Machine-learning estimates, not calculations

{"compound": "α-Al2O3", "space_group": "R-3c", "system": "Mo on Al's site next to Ti on Al's site", "method": "ML-HSE06 hybrid DFT", "binding energy for n-type limit, E_F = E_c (> 0 is attractive) [eV]": 0.03}
{"compound": "wurtzite gallium nitride", "space_group": "P6₃mc", "system": "P_N-Y_Ga pair", "method": "surrogate HSE06 hybrid DFT", "binding energy for (P_N-Y_Ga)⁺ from P_N⁺ + Y_Ga⁰ (> 0 is attractive) [eV]": -0.18}
{"compound": "o-hafnium oxide", "space_group": "Pca2₁", "system": "As_O-La_Hf pair", "method": "surrogate HSE06 hybrid DFT", "binding energy for (As_O-La_Hf)⁰ from As_O⁺ + La_Hf⁻ (> 0 is attractive) [eV]": 0.63}
{"compound": "α-quartz silica", "space_group": "P3₂21", "system": "As_Si-Beᵢ pair", "method": "ML-estimated HSE06 hybrid DFT", "binding energy for n-type limit, E_F = E_c (> 0 is attractive) [eV]": 1.17}
{"compound": "wurtzite zinc oxide", "system": "Si_Zn-Nᵢ pair", "method": "estimated HSE06 hybrid DFT", "binding energy for (Si_Zn-Nᵢ)⁺ from Si_Zn²⁺ + Nᵢ⁻ (> 0 is attractive) [eV]": 1.78}
{"compound": "BN", "space_group": "F-43m", "system": "Li on B's site next to Sn on B's site", "method": "ML-HSE06 hybrid DFT", "binding energy for E_F = E_v + E_g/2 (> 0 is attractive) [eV]": 1.48}
{"compound": "w-aluminum nitride", "system": "Ca_Al-Sb_Al pair", "method": "ML-estimated HSE06 hybrid DFT", "binding energy for (Ca_Al-Sb_Al)²⁺ from Ca_Al⁰ + Sb_Al²⁺ (> 0 is attractive) [eV]": 0.32}
{"compound": "diamond cubic silicon", "space_group": "Fd3̄m", "system": "Cᵢ-Naᵢ pair", "method": "ML-estimated HSE06 hybrid DFT", "binding energy for (Cᵢ-Naᵢ)⁺ from Cᵢ⁰ + Naᵢ⁺ (> 0 is attractive) [eV]": 0.64}